Estimated by a model fitted to DFT

diamond cubic Si, Cr_i interstitial paired with a Ni atom at an interstitial site
functional: ML-predicted HSE06
energy released by the reaction Cr_i(0) + Ni_i(0) → Cr_i–Ni_i(0): 0.3 eV

polar orthorhombic HfO2, Be_Hf-Ca_Hf complex
functional: estimated HSE06
remark: shallow levels aren't counted
thermodynamic charge transition level (0/-1) from the valence band: 1.38 eV

alpha-quartz SiO2 (space group P3221), As on Si's site next to interstitial Fe
functional: ML-estimated HSE06
remark: shallow levels aren't counted
distance of the 0/-1 level below the conduction band: 1.94 eV

orthorhombic Si2N2O, Sr_Si substitutional defect paired with an empty Si lattice site at nearest-neighbour distance
functional: ML-estimated HSE06
pair binding energy (Sr_Si(-2) + v_Si(0) → Sr_Si–v_Si(-2)): 2.53 eV

monoclinic Ga2O3, nearest-neighbour pair of Sn on the Ga sublattice and the Ga interstitial
functional: ML-HSE06
pair binding energy for a Fermi level at the host's own trapped hole's level: -1.18 eV

4H-SiC, Bi_Si-Mg_C complex
functional: ML-HSE06
remark: shallow levels aren't counted
transition level for 0/-1 relative to the VBM: 1.57 eV

HfZrO4 (space group Pc), Ti substituting for Hf as a nearest neighbour of W substituting for Hf, an ordered alloy
functional: ML-HSE06
energy released by the reaction Ti_Hf(+1) + W_Hf(+2) → Ti_Hf–W_Hf(+3): 0.05 eV

rhombohedral LaAlO3 (space group R-3c), complex of the Li interstitial and substitutional N on the O site at nearest-neighbour separation
functional: surrogate HSE06
charge-conserving binding energy for N_O(-1) + Li_i(+1) → N_O–Li_i(0): 0.36 eV